Machine-learning estimates for possibly hypothetical materials

Compound; Method; Remark; Interfacial work of separation [J m-2]
Pm-3m AuZn(100) on R-3m Ca2PI(10-14); ML-r2SCAN+rVV10; this method failed a lab check; 1.19
PdCu3(110) (Pm-3m)/CuGaS2(110) (I-42d) junction; ML-r2SCAN+rVV10; this method failed a lab check; 1.77
RbLuO2(10-14) (R-3m)/Ba3P4(100) (Fdd2) junction; ML-r2SCAN+rVV10; this method failed a lab check; 0.61
Fm-3m Pb(110) on Pa-3 PdSb2(111); ML-r2SCAN+rVV10; this method failed a lab check; 1.54
Ta2Si(112) (I4/mcm)/Au(110) (Fm-3m) junction, fit 3; ML-r2SCAN+rVV10; this method failed a lab check; 3.65
R-3m Sb2Te3(0001) on Pnnm CaBr2(100); ML-r2SCAN+rVV10; this method failed a lab check; 0.12
ScB2(10-11) (P6/mmm)/Bi2O2Se(112) (I4/mmm) junction; ML-r2SCAN+rVV10; this method failed a lab check; 1.95
Pbcn BiVO4(010) on P21/c Ba2TiO4(001); ML-r2SCAN+rVV10; this method failed a lab check; 0.83